TaN(11-20) (P-62m) on top of tetragonal Zr₃Te(101) | ML-r2SCAN+rVV10 | contact potential: 2.40 eV
triclinic As2 Cu1 Mn2 O8 (P-1, No. 2) | ML-r2SCAN+U and HSE06 | reflectance below the gap: 0.086
monoclinic C₁₂H₂₈Ca₃N₃₀Y₂ (C2, No. 5) | ML-r2SCAN+rVV10 shifted to the HSE06 gap | refractive index at 589 nm: 1.79
orthorhombic Ca5 O2 P2 (Ima2, No. 46) | ML-r2SCAN+rVV10 | estimated band gap with spin-orbit coupling: 1.94 eV
rhombohedral S2 Sb9 Si3 (R-3m, No. 166) | ML-DFT (PBEsol) | states at Fermi level: 0.235 per eV per atom
monoclinic C₁₇H₁₆O₄Zn₂ (C2/c, No. 15) | ML-r2SCAN+rVV10 shifted to the HSE06 gap | refractive index at 589 nm: 1.74
orthorhombic Br24 Nb7 S1 Se7 V1 (Amm2, No. 38) | ML-r2SCAN+rVV10 shifted to the HSE06 gap | onset of direct absorption at 10 per μm: 1.99 eV
Li2Ca5MgCdO8 (C2/m) | ML-HSE06 hybrid DFT | birefringence: 0.012
Zr4CuAg3 (Pmm2) | ML-r2SCAN meta-GGA | interband ε2 (1 eV): 41.0
cubic Ag1 Mg3 Pt2 Te6 (Fm-3m, No. 225) | ML-r2SCAN meta-GGA | permittivity at 633 nm (ε2): 9.0
monoclinic Ag5 Cu4 Ni1 Pt2 (C2/m, No. 12) | ML-r2SCAN meta-GGA | rms Fermi velocity: 7.15 ×10⁵ m/s
orthorhombic I2 O1 Ra2 (Ibam, No. 72), 300 K | ML-r2SCAN+rVV10 | heat capacity weighted anharmonic linewidth percent of frequency: 3.44